Estimates, from a fitted model

For each compound: ML-estimated longitudinal velocity [km/sec]; ML-estimated highest phonon frequency [wavenumbers]; ML-estimated thermal conductivity [W/(cm K)]; ML-estimated formation enthalpy per atom [eV per atom]; ML-estimated melting point [kelvins]
Cd2GeH2O5, 4.49 2400 0.0347 -1.47 1120
GaCa3Sb3, 4.03 240 0.0148 -0.92 1355
K3P5O14, 4.72 1300 0.0185 -2.50 898
Nd4Zn2Cd4TeSe11, 3.60 230 0.0076 -1.34 1370
Ba0.85Sr0.15, 2.21 99 0.093 -0.03 929
Ag0.62Te2InCu0.38, 3.32 180 0.0155 -0.31 1008
Hf5Si3, 5.01 390 0.180 -0.85 2824
Co2MoC2, 7.1 790 0.214 0.00 1666